{"formula": "Ti4GaC2", "sg": "Cmcm", "case": "(130) surface", "xc": "ML-RPBE", "ΔE_N (RPBE) [eV]": -2.06}
{"formula": "GeSb4Te7", "sg": "P-3m1", "case": "(10-12) surface", "xc": "an ML model of the study of adsorption in HSE06 (starting from r2SCAN's structures)", "HSE06 ΔE_ads(F) [eV]": 0.24}
{"formula": "hexagonal Ce3Ni13B2 (0001) surface", "sg": "P6/mmm, no. 191", "xc": "ML-RPBE", "ΔE_H (RPBE) [eV]": -0.69}
{"formula": "tetragonal ThRh2In2 (1 0 3) surface", "sg": "I4/mmm, no. 139", "xc": "an ML model of the study of adsorption in HSE06+D4 (starting from r2SCAN's structures)", "energy of adsorption of hydrogen from D4-corrected HSE06 [eV]": -0.51}
{"formula": "fcc Sc (1 1 0) surface", "xc": "an ML model of the study of adsorption in HSE06+D4 (starting from r2SCAN's structures)", "energy of adsorption of sulfur from D4-corrected HSE06 [eV]": -3.88}
{"formula": "Ti7NbN8", "sg": "Fm-3m", "case": "(110) surface", "xc": "an ML model of the study of adsorption in HSE06+D4 (starting from r2SCAN+rVV10's structures)", "energy of adsorption of oxygen from D4-corrected HSE06 [eV]": -1.95}
{"formula": "triclinic Al27As25N2 (-1 1 1) surface", "sg": "P1, no. 1", "xc": "ML-RPBE", "DFT-RPBE CO adsorption energy [eV]": -0.49}
{"formula": "trigonal Al2TeO6 (0001) surface", "sg": "P-3c1, no. 165", "xc": "ML-RPBE", "ΔE_N (RPBE) [eV]": 2.81}
{"formula": "hexagonal GdPdTe (21-30) surface", "sg": "P-62m, no. 189", "xc": "ML-r²SCAN", "ΔE_H2O* (r2SCAN) [eV]": -0.96}
{"formula": "cubic Nd2Hf3Co15 (1 1 1) surface", "sg": "Pm-3m, no. 221", "xc": "ML-RPBE", "ΔE_N (RPBE) [eV]": -1.44}
{"formula": "orthorhombic Te2W3O12 (0 1 0) surface", "sg": "Cmm2, no. 35", "xc": "ML-r²SCAN", "ΔE_S* (r2SCAN) [eV]": 0.51}
{"formula": "orthorhombic Sc2ZrCo (1 0 0) surface", "sg": "Pnma, no. 62", "xc": "ML-RPBE", "ΔE_S (RPBE) [eV]": -3.51}
{"formula": "orthorhombic CuMnGeS4 (1 1 0) surface", "sg": "Imma, no. 74", "xc": "ML-r²SCAN", "ΔE_H* (r2SCAN) [eV]": -0.48}
{"formula": "orthorhombic Y3Ni6Pb5 (0 1 1) surface", "sg": "Immm, no. 71", "xc": "ML-r²SCAN", "ΔE_CO* (r2SCAN) [eV]": -2.10}
{"formula": "EuMn2O5", "sg": "Pbam", "case": "(110) surface", "xc": "ML-RPBE", "ΔE_O (RPBE) [eV]": 2.09}
{"formula": "orthorhombic Dy5Y5Zr3Ta3 (0 1 1) surface", "sg": "Pmmn, no. 59", "xc": "ML-RPBE", "ΔE_O (RPBE) [eV]": -3.35}